Estimates, from a fitted model

For each compound: ML-estimated lattice constant a [Å]; ML-estimated compression modulus [GPa]; ML-estimated volume per atom [Å³]; ML-estimated thermal conductivity [W/(m K)]; ML-estimated Young's modulus [GPa]
CaNaAs (P63/mmc), 6.58 40.9 24.8 2.7 66
O$_{6}$Sc$_{3}$Zr$_{2}$ (#139), 5.663 173 11.96 5.5 236
NiPb3Y8 (P63mc), 10.14 58 27.9 1.2 76
CaMgNa$_{2}$O$_{8}$V$_{2}$ (#164), 6.198 77 12.82 3.0 108
trigonal ErTlF4 (P31), 6.236 52 16.63 1.2 57
Ce$_{2}$GeIn$_{2}$ (#127), 8.11 63 27.1 1.8 81
tetragonal TbNi8.64Al3.36 (I4/mmm), 7.55 159 12.84 19 194
Tm$_{0.8}$Dy$_{0.2}$Al$_{2}$ (#227), 7.93 87 19.88 17 141
Fe2Cd3Si3O12 (Ia-3d), 11.74 164 10.93 4.8 180
SrCa2As2 (P-3m1), 4.788 37.7 30.3 3.4 58
CuGeF4 (I4/mcm), 7.06 30.3 13.62 1.3 40.2
As$_{4}$RhSi$_{3}$ (#140), 6.178 102 19.01 6.3 134
ZrCo$_{0.8}$Ir$_{0.2}$Sb (#216), 6.35 140 18.98 11 199
AgCuSb (P63/mmc), 4.097 81 18.34 34 80
F$_{6}$GdNaRb$_{2}$ (#225), 8.80 40.1 17.55 1.5 52
Al0.77Zn0.23 (Fm-3m), 5.229 75 16.45 120 86